Rough figures, taken from calculations and perturbed at random.

Approximate HSE06 puts the binding energy (positive if they attract) (between neutral defects) for an Al-on-Ga substitution complexed with a C-on-N substitution (AlGa–CN) in GaN at about -0.80 eV.
Within approximate r2SCAN+rVV10, the unrelaxed work of separation for 1L-TiS₃ on a Ti(11-20) electrode (remark: the sheet didn't stay whole) comes to about 6.2 J/m².
The conduction offset (film less substrate) for Fm-3m PbS(100) deposited on P6₃/mmc BN(0001), according to approximate r2SCAN+rVV10 with HSE06 band edges, is about -2.68 eV.
As for the InP/InP₀.₅As₀.₅ heterojunction, coherently strained to (110)-oriented InP, the electron barrier from the first layer into the second with approximate HSE06 with spin–orbit coupling comes out at -0.26 eV.
Checked the approximate r2SCAN with HSE06 band edges electron barrier for InBi on top of Si(110) (remark: this method failed its lab check) and got about 0.48 eV.
